ML-r2SCAN+rVV10 with HSE06 band edges predicts that Au(001)/LiF(001) has an n-type Schottky barrier height of 6.55 eV.

ML-r2SCAN+rVV10 with HSE06 band edges gives Ga(010)/PbWO4(101) an n-type Schottky barrier height of 1.80 eV.

ML-r2SCAN+rVV10 with HSE06 band edges gives Al(001)/AlF3(11−20) an n-type Schottky barrier height of 1.58 eV.

ML-r2SCAN+rVV10 with HSE06 band edges gives Tl(0001)/ZrSiO4(101) an n-type Schottky barrier height of 2.65 eV.

ML-r2SCAN+rVV10 with HSE06 band edges gives In(101)/LiYF4(112) an n-type Schottky barrier height of 3.64 eV.

ML-r2SCAN+rVV10 with HSE06 band edges gives La(001)/LaOBr(001) an n-type Schottky barrier height of 0.58 eV.

ML-r2SCAN+rVV10 with HSE06 band edges predicts that Au(111)/YTaO4(010) has an n-type Schottky barrier height of 1.93 eV.

ML-r2SCAN+rVV10 with HSE06 band edges gives Cu(001) on LaOCl(001) (matlockite structure) an n-type Schottky barrier height of 1.57 eV.

ML-r2SCAN+rVV10 with HSE06 band edges predicts that Cu3Au(111)/corundum-type Ga2O3(0001) has an n-type Schottky barrier height of 1.96 eV.

ML-r2SCAN+rVV10 with HSE06 band edges predicts that TiN(001)/LiCl(110) has an n-type Schottky barrier height of 2.65 eV.

ML-r2SCAN+rVV10 with HSE06 band edges predicts that Fe(110)/corundum-type In2O3(0001) has an n-type Schottky barrier height of -0.62 eV.

ML-r2SCAN+rVV10 with HSE06 band edges gives Os(0001)/anatase-type TiO2(001) an n-type Schottky barrier height of 0.48 eV.

ML-r2SCAN+rVV10 with HSE06 band edges predicts that Ga(010)/corundum-type In2O3(11−20) has an n-type Schottky barrier height of -0.67 eV.

ML-r2SCAN+rVV10 with HSE06 band edges predicts that Ta(110)/quartz-type GeO2(0001) has an n-type Schottky barrier height of 0.72 eV.

ML-r2SCAN+rVV10 with HSE06 band edges predicts that CuZn(110) on TiO2(101) (rutile structure) has an n-type Schottky barrier height of 0.41 eV.

ML-r2SCAN+rVV10 with HSE06 band edges predicts that K(110)/ScN(001) has an n-type Schottky barrier height of -0.46 eV.

ML-r2SCAN+rVV10 with HSE06 band edges predicts that RuAl(110)/NaTaO3(010) has an n-type Schottky barrier height of 0.36 eV.

ML-r2SCAN+rVV10 with HSE06 band edges predicts that Mo(110) on LaInO3(100) (orthorhombic perovskite structure) has an n-type Schottky barrier height of 0.76 eV.

ML-r2SCAN+rVV10 with HSE06 band edges predicts that RuAl(110)/SrO-terminated SrTiO3(001) has an n-type Schottky barrier height of 0.70 eV.

ML-r2SCAN+rVV10 with HSE06 band edges predicts that V(110)/ZnTiO3(10−14) has an n-type Schottky barrier height of 0.96 eV.

ML-r2SCAN+rVV10 with HSE06 band edges predicts that Cr(110)/LaOCl(001) has an n-type Schottky barrier height of 1.39 eV.

ML-r2SCAN+rVV10 with HSE06 band edges gives V(110)/PbO(001) an n-type Schottky barrier height of 0.49 eV.

ML-r2SCAN+rVV10 with HSE06 band edges gives TiN(001)/polar orthorhombic hafnia-type ZrO2(210) an n-type Schottky barrier height of 1.27 eV.

ML-r2SCAN+rVV10 with HSE06 band edges predicts that CuZn(110)/ZnF2(100) has an n-type Schottky barrier height of 1.31 eV.

ML-r2SCAN+rVV10 with HSE06 band edges predicts that K(110)/CdF2(110) has an n-type Schottky barrier height of -0.23 eV.

ML-r2SCAN+rVV10 with HSE06 band edges predicts that V(110) on CaSnO3(001) (orthorhombic perovskite structure) has an n-type Schottky barrier height of 0.08 eV.

ML-r2SCAN+rVV10 with HSE06 band edges gives Ca(111)/TeO2(101) an n-type Schottky barrier height of 1.41 eV.

ML-r2SCAN+rVV10 with HSE06 band edges predicts that CuAu(101)/Nb2O5(111) has an n-type Schottky barrier height of 0.66 eV.

ML-r2SCAN+rVV10 with HSE06 band edges gives Ni(111)/diamond-type C(001) an n-type Schottky barrier height of 4.44 eV.

ML-r2SCAN+rVV10 with HSE06 band edges predicts that Na(110)/LiYF4(101) has an n-type Schottky barrier height of 2.13 eV.

ML-r2SCAN+rVV10 with HSE06 band edges predicts that Bi(0001)/NaCl(001) has an n-type Schottky barrier height of 3.16 eV.

ML-r2SCAN+rVV10 with HSE06 band edges predicts that Tl(0001)/HfSiO4(100) has an n-type Schottky barrier height of 2.10 eV.